Values estimated by a neural network for materials that may not exist (not first-principles results)

When La2Y3Mg4MnNi2 (Cmcm) is calculated with ML-r2SCAN, quasi-harmonic to first order, the r²SCAN orientation-averaged coefficient of linear thermal expansion at 300 K is 13.8 ppm/K.
We ran ML-r2SCAN on Co20Ru3B6 (Fm-3m) and found that its mean linear CTE at 300 K is 11.1 ppm/K.
When Y2HfN3 (P-3m1) is calculated with ML-r2SCAN, quasi-harmonic to first order, the r²SCAN orientation-averaged coefficient of linear thermal expansion at 300 K is 7.2 ppm/K.
When NiHgO2 (R-3m) is calculated with ML-r2SCAN, quasi-harmonic to first order, the r²SCAN orientation-averaged coefficient of linear thermal expansion at 300 K is 9.4 ppm/K.
When W2Mn2Mg3 (I4/mmm) is calculated with ML-r2SCAN, quasi-harmonic to first order, the r²SCAN orientation-averaged coefficient of linear thermal expansion at 300 K is 12.4 ppm/K.
When CaGeBi (Cmcm) is calculated with ML-r2SCAN+rVV10, quasi-harmonic to first order, the r²SCAN orientation-averaged coefficient of linear thermal expansion at 300 K is 19.0 ppm/K.
We ran ML-r2SCAN on CaNi4C (Cmcm) and found that its mean linear CTE at 300 K is 10.9 ppm/K.
When Si3Ru5Pt4Se2 (Fm-3m) is calculated with ML-r2SCAN, the mean linear CTE at 300 K is 7.9 ppm/K.
When V2Si (I4/mcm) is calculated with ML-r2SCAN, quasi-harmonic to first order, the r²SCAN orientation-averaged coefficient of linear thermal expansion at 300 K is 7.2 ppm/K.
We ran ML-r2SCAN, quasi-harmonic to first order on Ni2BiO (Pm-3m) and found that its r²SCAN orientation-averaged coefficient of linear thermal expansion at 300 K is 17.0 ppm/K.
When Ge2ON2 (Cmc21) is calculated with ML-r2SCAN, the mean linear CTE at 300 K is 3.4 ppm/K.
When SrSi (Cmcm) is calculated with ML-r2SCAN, quasi-harmonic to first order, the r²SCAN orientation-averaged coefficient of linear thermal expansion at 300 K is 13.7 ppm/K.
We ran ML-r2SCAN, quasi-harmonic to first order on Y2WO6 (P212121) and found that its r²SCAN orientation-averaged coefficient of linear thermal expansion at 300 K is 7.3 ppm/K.
We ran ML-r2SCAN on HfAl8C7 (R-3m) and found that its mean linear CTE at 300 K is 5.8 ppm/K.
We ran ML-r2SCAN on V6GaAl5 (Immm) and found that its mean linear CTE at 300 K is 10.5 ppm/K.
When CdSO4 (F-43m) is calculated with ML-r2SCAN, quasi-harmonic to first order, the r²SCAN orientation-averaged coefficient of linear thermal expansion at 300 K is 2.5 ppm/K.
We ran ML-r2SCAN on Mg2Ti3O8 (Pc) and found that its mean linear CTE at 300 K is 8.1 ppm/K.
We ran ML-r2SCAN+rVV10, quasi-harmonic to first order on H16C15 (I41/amd) and found that its r²SCAN orientation-averaged coefficient of linear thermal expansion at 300 K is 27.9 ppm/K.
We ran ML-r2SCAN on Cu2ZnO2 (P41212) and found that its mean linear CTE at 300 K is 5.7 ppm/K.
We ran ML-r2SCAN, quasi-harmonic to first order on CaGa2Al4 (Cmmm) and found that its r²SCAN orientation-averaged coefficient of linear thermal expansion at 300 K is 18.0 ppm/K.
When Zr2Ge3Si (Pmma) is calculated with ML-r2SCAN, the mean linear CTE at 300 K is 10.2 ppm/K.
We ran ML-r2SCAN, quasi-harmonic to first order on Hf8Zr3Nb5Al12 (P6mm) and found that its r²SCAN orientation-averaged coefficient of linear thermal expansion at 300 K is 7.4 ppm/K.
When KNaTeO3 (P-3) is calculated with ML-r2SCAN, quasi-harmonic to first order, the r²SCAN orientation-averaged coefficient of linear thermal expansion at 300 K is 25.1 ppm/K.
We ran ML-r2SCAN, quasi-harmonic to first order on SrSi2 (I4/mmm) and found that its r²SCAN orientation-averaged coefficient of linear thermal expansion at 300 K is 17.0 ppm/K.
When ZnDyCrO4 (Fmmm) is calculated with ML-r2SCAN, quasi-harmonic to first order, the r²SCAN orientation-averaged coefficient of linear thermal expansion at 300 K is 6.8 ppm/K.
We ran ML-r2SCAN, quasi-harmonic to first order on TiNb2N2 (R-3m) and found that its r²SCAN orientation-averaged coefficient of linear thermal expansion at 300 K is 6.2 ppm/K.
We ran ML-r2SCAN, quasi-harmonic to first order on RuNi3B4 (Pm) and found that its r²SCAN orientation-averaged coefficient of linear thermal expansion at 300 K is 8.6 ppm/K.
When YNi2In (Pmma) is calculated with ML-r2SCAN, the mean linear CTE at 300 K is 13.2 ppm/K.
When Sc6Ta3B2Au3C (Cmcm) is calculated with ML-r2SCAN, quasi-harmonic to first order, the r²SCAN orientation-averaged coefficient of linear thermal expansion at 300 K is 8.3 ppm/K.
We ran ML-r2SCAN, quasi-harmonic to first order on Al2WO6 (P42/mnm) and found that its r²SCAN orientation-averaged coefficient of linear thermal expansion at 300 K is 5.4 ppm/K.
When ZnScGaS4 (R3m) is calculated with ML-r2SCAN, quasi-harmonic to first order, the r²SCAN orientation-averaged coefficient of linear thermal expansion at 300 K is 7.7 ppm/K.
When Zn2Ru3 (Fm-3m) is calculated with ML-r2SCAN, the mean linear CTE at 300 K is 10.0 ppm/K.